Estimates, from a fitted model

ML-estimated unit-cell parameter a [Å]:
ordered VTe0.5Se0.5 (space group P6_3/mmc, hexagonal): 3.750
vanadium aluminum sulfide V2AlS4 (space group Fd-3m, cubic): 10.55
C4GaN4Rb (space group I4_1/a, tetragonal): 8.46
GeLu4Sb2 (space group R-3m, rhombohedral): 7.93
Sc3Fe3Al7Si5 (space group P63/mmc): 8.09
intermetallic Mn2Bi (space group P6_3/mmc, hexagonal): 4.211
lithium silicide Li5Si3 (space group I4/mcm, tetragonal): 7.07
K0.3Rb0.7Mn3Ge2O9 (space group P6_3/mmc, hexagonal): 8.43